Formula, Theory, Remark, Result
"PbTiO3/CaTiO3 heterostructure, pseudomorphic on PbSn0.75Ti0.25O3(001)", an ML model of a dielectric-dependent hybrid + spin-orbit coupling, this method failed a lab check, ΔE_c (CaTiO3 relative to PbTiO3) 0.25 eV
"β-Al0.25Ga1.75O3/β-Al0.5In0.5GaO3 heterostructure, pseudomorphic on β-Ga2O3(010)", an ML model of a dielectric-dependent hybrid + spin-orbit coupling, this method failed a lab check, ΔE_c (β-Al0.5In0.5GaO3 relative to β-Al0.25Ga1.75O3) -0.36 eV
"K0.5Ag0.5TaO3/K0.5Na0.5SbO3 heterostructure, pseudomorphic on SrGeO3(001)", an ML model of a dielectric-dependent hybrid + spin-orbit coupling, this method failed a lab check, ΔE_c (K0.5Na0.5SbO3 relative to K0.5Ag0.5TaO3) -1.52 eV
"β-Al1.25In0.25Ga0.5O3/β-Al1.25Ga0.75O3 heterostructure, pseudomorphic on β-Ga2O3(−201)", an ML model of a dielectric-dependent hybrid + spin-orbit coupling, this method failed a lab check, ΔE_c (β-Al1.25Ga0.75O3 relative to β-Al1.25In0.25Ga0.5O3) 0.23 eV